Machine-learning estimates for known or invented materials (not first-principles results)

We ran ML-r2SCAN+rVV10 with HSE06 band edges on P-3m1 SrMg2Sb2(0001) on P4/nmm NdOCl(001) (remark: 4f levels left out) and found that its ΔE_v (SrMg2Sb2 relative to NdOCl) is 4.45 eV.
When an ilmenite-type calcium stannate (01-12)/magnesium hydride (100) junction is calculated with ML-r2SCAN+rVV10 with HSE06 band edges, the ΔE_v (CaSnO3 relative to MgH2) is -1.05 eV.
When an Al5C3N (0001)/calcium cyanamide (01-12) junction is calculated with ML-r2SCAN+rVV10 with HSE06 band edges, the ΔE_v (Al5C3N relative to CaCN2) is 1.37 eV.
We ran ML-r2SCAN+rVV10 with HSE06 band edges on a germanium (100)/copper niobium selenide (100) junction and found that its ΔE_v (Ge relative to Cu3NbSe4) is 1.36 eV.
When C2/c Ta2O5(110) on R-3m BaGeF6(10-10) is calculated with ML-r2SCAN+rVV10 with HSE06 band edges, the ΔE_v (Ta2O5 relative to BaGeF6) is 3.50 eV.
We ran ML-r2SCAN+rVV10 with HSE06 band edges on a potassium lutetium sulfide (0001)/gallium arsenide (110) junction and found that its ΔE_v (KLuS2 relative to GaAs) is 0.98 eV.
We ran ML-r2SCAN+rVV10 with HSE06 band edges on Cmcm CaSO4(010) on F-43m GaAs(110) and found that its ΔE_v (CaSO4 relative to GaAs) is -3.84 eV.
We ran ML-r2SCAN+rVV10 with HSE06 band edges on a titanium trisulfide (001)/zinc selenide (110) junction and found that its ΔE_v (TiS3 relative to ZnSe) is 0.16 eV.
We ran ML-r2SCAN+rVV10 with HSE06 band edges on an InGaP2 (100) [zincblende (110)]/Sr2ZnN2 (001) junction and found that its ΔE_v (InGaP2 relative to Sr2ZnN2) is -0.59 eV.
When an aluminum phosphide (110)/strontium chloride (110) junction is calculated with ML-r2SCAN+rVV10 with HSE06 band edges, the ΔE_v (AlP relative to SrCl2) is 3.13 eV.
When a cadmium fluoride (110)/chromium disilicide (10-10) junction, coincidence cell 2 is calculated with ML-r2SCAN+rVV10 with HSE06 band edges, the ΔE_v (CdF2 relative to CrSi2) is -4.71 eV.
We ran ML-r2SCAN+rVV10 with HSE06 band edges on a cuprous chromite (1-102)/orthorhombic cesium lead bromide (010) junction and found that its ΔE_v (CuCrO2 relative to CsPbBr3) is -0.33 eV.
When an OsAl2 (110)/Ca3PN (110) junction is calculated with ML-r2SCAN+rVV10 with HSE06 band edges, the ΔE_v (OsAl2 relative to Ca3PN) is -0.20 eV.
When a ditellurium pentoxide (001)/thorium dioxide (111) junction, coincidence cell 2 is calculated with ML-r2SCAN+rVV10 with HSE06 band edges, the ΔE_v (Te2O5 relative to ThO2) is -0.61 eV.
When a Ba3Nb2O8 (01-15)/manganese(II) fluoride (100) junction is calculated with ML-r2SCAN+rVV10 with HSE06 band edges, the ΔE_v (Ba3Nb2O8 relative to MnF2) is -0.88 eV.
We ran ML-r2SCAN+rVV10 with HSE06 band edges on a zinc tin phosphide (110)/boron phosphide (110) junction and found that its ΔE_v (ZnSnP2 relative to BP) is -0.19 eV.
When an indium monosulfide (010)/ruthenium monosilicide (100) junction is calculated with ML-r2SCAN+rVV10 with HSE06 band edges, the ΔE_v (InS relative to RuSi) is -0.68 eV.
We ran ML-r2SCAN+rVV10 with HSE06 band edges on an aluminum antimonide (110)/Sr2SnS4 (010) junction and found that its ΔE_v (AlSb relative to Sr2SnS4) is 1.87 eV.
When a magnesium selenide (100)/cuprous oxide (110) junction is calculated with ML-r2SCAN+rVV10 with HSE06 band edges, the ΔE_v (MgSe relative to Cu2O) is -0.54 eV.
When a LaAsTe (001)/CZTS (100) junction is calculated with ML-r2SCAN+rVV10 with HSE06 band edges, the ΔE_v (LaAsTe relative to Cu2ZnSnS4) is 0.73 eV.
We ran ML-r2SCAN+rVV10 with HSE06 band edges on Fm-3m RbF(100) on Fmmm Cs2P3(001), fit 3 and found that its ΔE_v (RbF relative to Cs2P3) is -5.50 eV.
When a lithium iodide (100)/CsHgF3 (100) junction is calculated with ML-r2SCAN+rVV10 with HSE06 band edges, the ΔE_v (LiI relative to CsHgF3) is 1.28 eV.
We ran ML-r2SCAN+rVV10 with HSE06 band edges on a germanium (100)/CZTS (001) junction and found that its ΔE_v (Ge relative to Cu2ZnSnS4) is 0.87 eV.
We ran ML-r2SCAN+rVV10 with HSE06 band edges on a KSnAs (10-10)/tin monosulfide (100) junction and found that its ΔE_v (KSnAs relative to SnS) is 1.20 eV.